Surrogate-model predictions

{"compound": "β-Ga2O3", "system": "Na on Ga's site next to interstitial C", "method": "ML-estimated HSE06", "defect-pair binding energy for Na_Ga(-2) + C_i(+2) → Na_Ga–C_i(0) [eV]": 2.33}
{"compound": "m-HfO2", "system": "single Al atom replacing Hf as a nearest neighbour of substitutional As on the O site", "method": "ML-predicted HSE06", "binding energy (positive if they attract) (Al_Hf(-1) + As_O(+5) → Al_Hf–As_O(+4)) [eV]": 3.75}
{"compound": "θ-Al2O3", "system": "nearest-neighbor pair of a vacant O site and Ta at an Al site", "method": "surrogate HSE06", "energy released by the reaction Ta_Al(-1) + v_O(0) → Ta_Al–v_O(-1) [eV]": 1.77}
{"compound": "ZnO", "system": "substitutional Ge on the Zn sublattice diffusing with a Zn vacancy, q = 0, wurtzite", "method": "ML-predicted r2SCAN", "rate-limiting migration barrier [eV]": 1.74}
{"compound": "GeO2", "system": "interstitially diffusing Mo in charge state 0, rutile", "method": "surrogate HSE06", "hopping barrier for long-range diffusion [eV]": 1.4}
{"compound": "zinc-blende CdTe", "space_group": "F-43m", "system": "substitutional sodium on the cadmium sublattice beside silver substituting for cadmium", "method": "ML-predicted HSE06", "remark": "shallow levels aren't counted", "(0/-1) level measured from the valence band maximum [eV]": 0.09}
{"compound": "zinc-blende ZnSe", "system": "0 state of mobile interstitial Nb", "method": "surrogate r2SCAN", "hopping barrier for long-range diffusion [eV]": 1.14}
{"compound": "bixbyite Y2O3", "system": "1NN complex of As occupying one Y site with O at an interstitial site", "method": "surrogate HSE06", "binding energy (positive if they attract) (Fermi level at mid-gap) [eV]": 1.31}
{"compound": "rhombohedral LaAlO3", "system": "Sn replacing an Al atom next to Sr at a La site", "method": "ML-HSE06", "complex binding energy, Sn_Al(0) + Sr_La(-1) → Sn_Al–Sr_La(-1) [eV]": 0.03}
{"compound": "wurtzite AlN", "system": "Zn substituting for Al and a single C atom replacing N on neighbouring sites", "method": "ML-predicted HSE06", "remark": "shallow levels aren't counted", "+4/+3 charge-state transition energy above the VBM [eV]": 0.85}
{"compound": "Si2N2O", "space_group": "Cmc21", "system": "Cl hopping via vacancies, orthorhombic, on N's site, paired with a vacancy of N, charge +1", "method": "ML-predicted r2SCAN", "migration barrier [eV]": 4.57}
{"compound": "α-quartz SiO2", "system": "B_Si-O_i complex", "method": "ML-HSE06", "association energy for B_Si(0) + O_i(0) → B_Si–O_i(0) [eV]": 1.99}
{"compound": "silicon", "system": "Be on Si's site next to Ga on Si's site", "method": "estimated HSE06", "binding energy (positive if they attract) (Be_Si(-2) + Ga_Si(-1) + h⁺ → Be_Si–Ga_Si(-2)) [eV]": -0.18}
{"compound": "YF3", "space_group": "Pnma", "system": "S_F bound to a nearest-neighbour F vacancy [-2], orthorhombic", "method": "ML-predicted r2SCAN", "migration barrier [eV]": 2.09}
{"compound": "SiC", "space_group": "F-43m", "system": "Ni migration by the interstitial mechanism, 3C, charge +1", "method": "ML-r2SCAN", "energy barrier for diffusion (excluding formation) [eV]": 1.85}
{"compound": "zinc-blende ZnTe", "system": "complex of a native Te interstitial and interstitial vanadium", "method": "ML-estimated HSE06", "remark": "shallow levels aren't counted", "(0/-) thermodynamic transition level above the valence band edge [eV]": 2.14}
{"compound": "anatase TiO2", "space_group": "I41/amd", "system": "Nb at a Ti site beside substitutional C on the Ti sublattice", "method": "ML-estimated HSE06", "remark": "shallow levels aren't counted", "ε(+3/+2) referenced to the valence band edge [eV]": 0.47}
{"compound": "zinc-blende GaAs", "space_group": "F-43m", "system": "complex of Si on the Ga site and W in place of one Ga atom", "method": "ML-predicted HSE06", "binding energy when E_F lies at the valence band's top [eV]": -0.76}
{"compound": "Hf0.5Zr0.5O2 in hafnia's polar orthorhombic form, with Hf and Zr in alternate (001) planes", "system": "Be atom occupying a Hf site next to a La_Hf substitution", "method": "surrogate HSE06", "remark": "shallow levels aren't counted", "+1/0 thermodynamic level (from VBM) [eV]": 0.76}
{"compound": "zinc-blende InP", "system": "substitutional Ca on the In sublattice paired with P in place of one In atom", "method": "ML-HSE06", "remark": "shallow levels aren't counted", "+1/0 ionization level above the VBM [eV]": 1.25}
{"compound": "β-Si3N4", "system": "single Be interstitial next to an empty N lattice site", "method": "surrogate HSE06", "remark": "shallow levels aren't counted", "ε(-2/-3) referenced to the valence band edge [eV]": 5.43}
{"compound": "zinc-blende BAs", "system": "I on As's site next to Ta on B's site", "method": "ML-estimated HSE06", "binding energy for I_As(+2) + Ta_B(+1) → I_As–Ta_B(+3) [eV]": -0.67}
{"compound": "monoclinic ZrO2", "system": "Hf-on-Zr substitution and Zr at an interstitial site side by side", "method": "ML-HSE06", "binding energy (positive if they attract) (Fermi level at the host's own trapped hole's level) [eV]": 0.2}
{"compound": "α-CaF2", "system": "single Ni interstitial directly beside Mn on the Ca sublattice", "method": "surrogate HSE06", "complex binding energy, Mn_Ca(0) + Ni_i(0) → Mn_Ca–Ni_i(0) [eV]": 0.85}